# Learned estimates of DFT results for known or invented materials

| Compound | Space group | Method | Result |
|---|---|---|---|
| Na2Zn7In3Pd3Au9 | P3m1 | ML-r²SCAN | reflectivity for light of wavelength 450 nm 61.9 % |
| Bi16O16(PtO3)(SO3)7 | P1 | ML-HSE | estimated min. direct gap 2.96 eV |
| Nb2Ir5Ti4 | P-1 | ML-r²SCAN | DOS(EF) (with SOC) 0.557 per eV per atom |
| Ta3Mn2 | I4/mmm | ML-r²SCAN | CIE 1976 lightness 80.8 |